Approximate values from a learned model for known or invented materials

| Crystal | Theory | Remark | Work of separation [J/m²] |
|---|---|---|---|
| cubic HfC(100) on tetragonal TiAlN<sub>2</sub>(001) [rock salt (100)] | ML-r²SCAN+rVV10 | this method failed a lab check | 2.5 |
| Fm-3m AgCl(111) on P42/mnm MnF2(100) | ML-r²SCAN+rVV10 | this method failed a lab check | 0.5 |
| tetragonal HfO<sub>2</sub>(001) on TiSiO<sub>4</sub>(110) (I4<sub>1</sub>/amd) | ML-r²SCAN+rVV10 | this method failed a lab check | 1.7 |
| tetragonal CsAgO(110) on cubic SnTe(100), coincidence cell 2 | ML-r²SCAN+rVV10 | this method failed a lab check | 0.3 |
| Pm-3m TbZn(111) on P-62m Pd2Si(11-21) | ML-r²SCAN+rVV10 | this method failed a lab check | 3.1 |
| cubic Nb(110) on cubic LaPt<sub>2</sub>(111) | ML-r²SCAN+rVV10 | this method failed a lab check | 3.3 |
| P-62m TaN(10-10) on F-43m InSb(100) | ML-r²SCAN+rVV10 | this method failed a lab check | 2.3 |
| rhombohedral As(0001) on monoclinic Y<sub>2</sub>Si<sub>2</sub>O<sub>7</sub>(010) | ML-r²SCAN+rVV10 | this method failed a lab check | 0.5 |
| R-3m RbHoSe2(10-14) on P42/mnm NiF2(100) | ML-r²SCAN+rVV10 | this method failed a lab check | 0.7 |
| orthorhombic InI(010) on orthorhombic Sr<sub>2</sub>Ta<sub>2</sub>O<sub>7</sub>(010), coincidence cell 2 | ML-r²SCAN+rVV10 | this method failed a lab check | 0.4 |
| P4/nmm SnO(001) on F-43m InP(111)B | ML-r²SCAN+rVV10 | this method failed a lab check | 0.5 |
| cubic SiC<sub>2</sub>N<sub>4</sub>(110) on cubic KNbO<sub>3</sub>(110) | ML-r²SCAN+rVV10 | this method failed a lab check | 0.9 |
| Pm-3m NbO(100) on P6/mmm BaAg5(0001) | ML-r²SCAN+rVV10 | this method failed a lab check | 2.3 |
| Pbam Y4C5(110) on C2221 Y3TaO7(010) | ML-r²SCAN+rVV10 | this method failed a lab check | 1.6 |
| Fm-3m Na2Te(110) on P4/nmm BaHfN2(001), fit 2 | ML-r²SCAN+rVV10 | this method failed a lab check | 0.4 |
| cubic FeRh(100) on tetragonal BaAu<sub>2</sub>O<sub>4</sub>(101) | ML-r²SCAN+rVV10 | this method failed a lab check | 3.4 |